Compound & Symmetry & Method & Shear modulus G [GPa] \\
\hline
ruthenium phosphide RuP & P$\bar{1}$, No. 2 & ML-r²SCAN & 100 \\
C$_{4}$CaNi$_{3}$O$_{12}$ & P1, No. 1 & ML-r2SCAN+U & 46.1 \\
Sc4Al2O9 & P21/c & ML-r²SCAN & 78 \\
silver cadmium fluoride Ag$_{3}$CdF$_{6}$ & P2$_{1}$/c, No. 14 & ML-r2SCAN+rVV10 & 11.8 \\